Machine-learning estimates, not calculations

When the P-on-O substitution in the first coordination shell of the Sc-on-Hf substitution in Hf0.5Zr0.5O2 in hafnia's polar orthorhombic form, with Hf and Zr in alternate (001) planes is calculated with ML-estimated HSE06 (remark: shallow levels aren't counted), the position of the 0/-2 level above the VBM is 2.94 eV.
When a complex of oxygen on the carbon site and interstitial carbon in cubic diamond (C) is calculated with estimated HSE06, the energy gain upon O_C(0) + C_i(0) → O_C–C_i(0) is 5.34 eV.
When the first-neighbour pair formed by S at a site normally held by Si and Bi substituting for Si in 4H-SiC is calculated with ML-predicted HSE06 (remark: shallow levels aren't counted), the ε(+3/+2) above the valence band maximum is 1.33 eV.
We ran ML-estimated HSE06 on a complex of a Li interstitial and an extra, interstitial Na atom in alpha-quartz SiO2 (P3221) (remark: shallow levels aren't counted) and found that its E_C − ε(+2/0) is 2.66 eV.
When a nearest-neighbor pair of Hf replacing a Ga atom and a Br atom occupying an As site in zinc-blende GaAs is calculated with ML-predicted HSE06, the binding energy evaluated at mid-gap is -0.4 eV.
When cadmium replacing a magnesium atom next to lithium on the magnesium site in B1 MgO is calculated with ML-predicted HSE06, the binding energy (positive if they attract) (between neutral defects) is 1.14 eV.
When the P_O-F_i pair in c-In2O3 is calculated with ML-HSE06, the binding energy for E_F pinned at the host's own trapped hole's level is 0.83 eV.
When a vacant N site adjacent to Mn on the Al sublattice in wurtzite AlN (P63mc) is calculated with ML-HSE06 (remark: shallow levels aren't counted), the distance of the +1/0 level below the conduction band is 3.86 eV.
We ran ML-predicted HSE06 on Ru_int(0) in zinc-blende BAs and found that its migration enthalpy is 1.92 eV.
We ran ML-estimated HSE06 on the K_La-Si_O pair in hexagonal La2O3 (P-3m1) (remark: shallow levels aren't counted) and found that its transition level above valence band (+2/0) is 3.06 eV.
We ran ML-estimated HSE06 on the nearest-neighbour pair of K on the In sublattice and one Mg atom in place of a host Zn atom in InGaZnO4 (P2/m) (an ordered alloy) (remark: shallow levels aren't counted) and found that its transition level above valence band (+1/0) is 0.28 eV.
When vacancy-mediated In_Mo (V_Mo partner) in Mo (bcc) is calculated with ML-estimated r2SCAN, the hopping barrier for long-range diffusion is 1.71 eV.
When the Ba_Hf substitutional defect next to La occupying one Hf site in monoclinic HfO2 (P21/c) is calculated with ML-HSE06, the energy lowering upon pairing, Ba_Hf(0) + La_Hf(0) → Ba_Hf–La_Hf(0) is 0.7 eV.
When Li on Ti's site next to a vacancy of O in anatase (TiO2) is calculated with ML-estimated HSE06 (remark: shallow levels aren't counted), the transition level below conduction band (+1/-1) is 2.3 eV.
We ran ML-predicted HSE06 on Cl on N's site next to K on Ga's site in wurtzite GaN (P63mc) (remark: shallow levels aren't counted) and found that its transition level above valence band (+2/+1) is 0.37 eV.
When the Fe_Zr-In_Zr complex in m-ZrO2 is calculated with ML-estimated HSE06 (remark: shallow levels aren't counted), the -2/-3 level below the conduction band minimum is 1.66 eV.
We ran ML-r2SCAN on the Pd interstitial with charge +2 in ZrSiO4 (zircon-type) and found that its migration barrier is 0.78 eV.
We ran estimated HSE06 on an O_N substitution paired with interstitial Be in beta-Si3N4 (P63/m) (remark: shallow levels aren't counted) and found that its location of ε(+3/+1) above the valence band edge is 1.67 eV.
When interstitial Sb diffusion in Sc2O3 (Ia-3) (bixbyite, charge +5) is calculated with estimated r2SCAN, the energy barrier for diffusion (excluding formation) is 2.43 eV.
We ran estimated HSE06 on one Te atom in place of a host O atom directly beside As on the Ga sublattice in monoclinic Ga2O3 and found that its complex binding energy with E_F at the host's own trapped hole's level is -1.9 eV.
We ran ML-HSE06 on the K_In-Mg_In pair in zinc-blende InP (F-43m) and found that its binding energy with pair and constituents neutral is 0.5 eV.
We ran ML-HSE06 on a complex of a single Cu interstitial and an interstitial Cu atom at nearest-neighbour separation in zinc-blende ZnSe and found that its binding energy (positive if they attract) (Cu_i(+1) + Cu_i(+1) → Cu_i–Cu_i(+2)) is -0.14 eV.
When Zn substituting for Ca beside a Sc_Ca substitution in fluorite CaF2 is calculated with ML-HSE06 (remark: shallow levels aren't counted), the energy of the -2/-3 transition below the conduction band bottom is 0.1 eV.
We ran ML-predicted r2SCAN on the +2 state of W(i) in ZnTe (zinc-blende) and found that its diffusion barrier is 1.08 eV.